ML estimates for known or invented materials.

Crystal; Space group; Case; Method; Remark; Result
Ca₂MnO₄; I4/mmm, no. 139; -; ML-r²SCAN+U and HSE06; -; static dielectric constant 23.7
Ba₃TiIrO₇; Cmcm, no. 63; -; ML-DFT-HSE06; -; estimated E_g 1.09 eV
CaTi₂O₅; P-1, no. 2; vacancy-mediated Ca self-diffusion, ion charge: 2, path: the easiest; ML-r²SCAN on a learned potential's paths; -; diffusion barrier 2.62 eV
melt-quenched amorphous Ge₀.₂₈Si₀.₂₆Se₀.₃₃S₀.₁₃; -; -; ML-r²SCAN+D3; a learned potential made the glass; estimated E_g excluding tail states 1.58 eV
CsCl-type CaSe; -; (100)-oriented surface; ML-DFT-r2SCAN; -; ionization energy 5.79 eV
Na₂AlZnF₇; P-4n2, no. 118; -; ML-DFT-r2SCAN; -; shear modulus 33.7 GPa
ScSe; P63/mmc; -; ML-DFT-r2SCAN; -; bulk resistivity at room temperature 59 uOhm cm
pyrite-type RuO₂; -; neutral V_O defect, O-rich limit; ML-DFT-r2SCAN; -; defect formation energy 3.82 eV
Na₇N₁₈(BH₄)₃; P3m1, no. 156; -; ML-r²SCAN+rVV10; -; estimated E_g 2.65 eV
Ba(BF₄)₂; C2/m, no. 12; V_B defect; ML-r²SCAN with HSE06 band edges; further charges may be stable; (0/-) CTL above the VBM 3.61 eV
LaAg₁₀Zn₂; Fmmm, no. 69; (011)-oriented surface; ML-RPBE; -; adsorption energy of atomic nitrogen at the GGA-RPBE level 0.14 eV
SrRh₆Si₄; P-6m2, no. 187; -; ML-DFT-r2SCAN; -; plasma frequency ω_p 3.29 eV
amorphous Al0.9Sn0.1O1.55 on monolayer WSe2; -; -; ML-r²SCAN with hybrid band edges; "a learned potential made the glass; this method failed a lab check"; conduction-edge offset (Al₀.₉Sn₀.₁O₁.₅₅ relative to WSe₂) 0.42 eV
Ba4SrO5; I4/m; N on O's site; ML-r²SCAN with HSE06 band edges; further charges may be stable; (+/0) CTL above the VBM 1.11 eV
melt-quenched amorphous Ga₀.₅₇Si₀.₃₂Sn₀.₁₁O₁.₇₁₅; -; -; ML-r²SCAN+rVV10; a learned potential made the glass; ρ 4.26 g/cc
melt-quenched amorphous Si₀.₅Te₀.₅; -; -; ML-r²SCAN+D3; a learned potential made the glass; E_form 0.02 eV/atom